Rough figures, taken from calculations and perturbed at random

compound  symmetry  system  method  remark  result
β-Ga2O3  -  carbon in place of one oxygen atom  approximate HSE06  -  0/-1 thermodynamic level (from VBM) 3.47 eV
zircon, ZrSiO4  -  oxygen vacancy beside substitutional nitrogen on the oxygen sublattice  approximate HSE06  N_O–v_O(+4) may not be converged  thermodynamic +4/+3 level above the valence band 1.05 eV
ferroelectric orthorhombic HfO2  -  Sc on Hf's site next to Sr on Hf's site  approximate HSE06  the host may rearrange around Sc_Hf–Sr_Hf(+1)  (+1/0) level measured from the valence band maximum 0.65 eV
C  Fd-3m  O on the C site  approximate HSE06  -  transition level above valence band (+2/+1) 0.15 eV
HfZrO4  Pc  Al atom occupying a Hf site paired with a Si_Hf substitution, an ordered alloy  approximate HSE06  some electrons of Al_Hf–Si_Hf(-3) may be the host's own  -1/-3 ionization level above the VBM 5.18 eV
4H-SiC  -  single N interstitial and the N interstitial on neighbouring sites  approximate HSE06  -  transition level above valence band (0/-2) 2.4 eV
low quartz (SiO2)  -  first-neighbour pair formed by C at a site normally held by O and Ga occupying one Si site  approximate HSE06  C_O–Ga_Si(-3) may not be converged; C_O–Ga_Si can rearrange into a lower defect  transition level above valence band (-2/-3) 6.21 eV
hexagonal GaN  -  P substituting for N as a nearest neighbour of interstitial F  approximate HSE06  -  (+3/+1) level measured from the valence band maximum 1.32 eV
wurtzite AlN  -  first-neighbour pair formed by Ca at a site normally held by Al and the B_Al substitutional defect  approximate HSE06  -  transition level above valence band (+1/0) 0.93 eV
hexagonal La2O3  -  first-neighbour pair formed by a vacancy on the O sublattice and a single O vacancy  approximate HSE06  -  location of ε(+2/+1) above the valence band edge 4.44 eV
theta-Al2O3  -  vacancy on the O site beside Ga substituting for Al  approximate HSE06  Ga_Al–v_O(+2) has rearranged away from the named sites  transition level above valence band (+2/0) 2.49 eV
zinc-blende GaP  -  complex of Mg substituting for Ga and a vacancy on the P site  approximate HSE06  -  ε(0/-1) referenced to the valence band edge 1.82 eV
c-Si  -  C on Si's site next to Sb on Si's site  approximate HSE06  -  ε(+1/0) − E_V 0.96 eV
cubic BAs  -  As on the B site  approximate HSE06  -  +2/+1 thermodynamic level (from VBM) 0.49 eV
monoclinic ZrO2  P21/c  first-neighbour pair formed by Ti substituting for Zr and C at a site normally held by O  approximate HSE06  -  transition level above valence band (+4/+2) 2.69 eV
InGaZnO4  P2/m  one N atom in place of a host O atom next to the Li-on-Zn substitution, an ordered alloy  approximate HSE06  the host may rearrange around Li_Zn–N_O(+6); Li_Zn–N_O(+6) may not be converged; Li_Zn–N_O(+4) has rearranged away from the named sites; Li_Zn–N_O(+4) may not be converged  ε(+6/+4) − E_V 0.67 eV
HfSiO4  I41/amd  Ti at a Hf site next to a vacant Hf site  approximate HSE06  Ti_Hf–v_Hf(-4) may not be converged  transition level above valence band (-2/-4) 2.12 eV